Machine-learning estimates, not calculations

estimated HSE06 gives Ta substituting for Hf in the first coordination shell of the Lu_Hf substitutional defect in polar orthorhombic HfO2 a charge-conserving binding energy for Lu_Hf(-1) + Ta_Hf(-1) → Lu_Hf–Ta_Hf(-2) of -0.09 eV.

ML-predicted HSE06 predicts that a complex of substitutional Sn on the B site and one Be atom in place of a host B atom at nearest-neighbour separation in h-BN (space group P63/mmc) has a fixed-charge binding energy (q = 0) of 1.16 eV.

surrogate HSE06 predicts that a Na_i interstitial beside Na on the Si site in α-quartz SiO2 has a neutral complex dissociation energy of 7.75 eV.

ML-estimated HSE06 predicts that substitutional Ti on the Si site paired with Ga substituting for C at nearest-neighbour distance in 4H-SiC has a Fermi-level-dependent binding energy at the valence band's top of 0.76 eV.

surrogate HSE06 predicts that the Ti_Al-Mn_i pair in w-AlN has a binding energy (positive if they attract) (between neutral defects) of 0.89 eV.